ML estimates for real and hypothetical materials.

We ran ML-r2SCAN on Te12PPt6Au in Cmmm and found that its Im ε_inter at ħω = 1 eV is 28. We ran ML-r2SCAN+U on Tl3W10O30 in C2/m and found that its estimated band gap including spin-orbit coupling is 0.1 eV. When barium europium uranium oxide (Ba2EuUO6) in P2_1/c is calculated with ML-r2SCAN, the maximum plasma frequency is 0.5 eV. We ran ML-r2SCAN on Ag2FeLa in Fm-3m and found that its dielectric loss factor ε″ at 633 nm wavelength is 16. When La6In3Si3Pd4 in P-62m is calculated with ML-r2SCAN, the maximum plasma frequency is 2.8 eV. When Mg6TeS5 in C2/m is calculated with ML-r2SCAN, the vibrational Helmholtz free energy at 50 K is 38 meV atom⁻¹. We ran ML-r2SCAN+rVV10 on calcium magnesium nitride (CaMgN2) in I4/mmm and found that its wavelength of the reflectance dip is 469 nm. We ran ML-r2SCAN shifted to the HSE06 gap on Sm2P4O9 in R3m and found that its optical birefringence (λ → ∞) is 0.019. When GdCuAl in P-62m is calculated with ML-r2SCAN, the maximum integrated spin magnetization within an atomic sphere is 7.2 Bohr magnetons. When lanthanum aluminum copper antimonide (LaAl4CuSb2) in R-3m is calculated with ML-r2SCAN, the density of states at the Fermi level with spin-orbit coupling is 0.24 per eV per atom. We ran ML-r2SCAN on Sr3Pd2Y intermetallic in C2/m and found that its atomisation energy per atom is 3.4 eV/atom. When Sc3SbO7 in C222_1 is calculated with ML-r2SCAN, the electron-polaron mass m_pol is 2.7 mₑ.